Estimated by a model fitted to DFT

When Mo2B(001) (I4/mcm) on In(001) (I4/mmm) is calculated with ML-estimated r2SCAN+rVV10, the W_sep is 2.54 J/m2.
When TiRu(100) (Pm-3m) on AlB2(0001) (P6/mmm) is calculated with ML-estimated r2SCAN+rVV10, the W_sep is 5.53 J/m2.
We ran ML-estimated r2SCAN+rVV10 on P42/mnm MoO2(101) on R-3 ZnSnF6(01-12) (remark: this method failed a lab check: work of separation) and found that its W_sep is 1.16 J/m2.
We ran ML-estimated r2SCAN+rVV10 on P6322 Ni3N(0001) on F-43m AlAs(111)A (remark: this method failed a lab check: work of separation) and found that its W_sep is 2.6 J/m2.